# Properties predicted by machine learning for materials that may not exist (not simulated directly)

LuSCl [Pmmn] was studied in ML-r²SCAN+rVV10, where its average electron effective mass equals 0.8 m0.

Within ML-r²SCAN+rVV10, the (10-1) face of monoclinic Bi2AsSe2 [C2/m] (from the bulk band edges) is found to have a VBM depth below vacuum of 4.8 eV.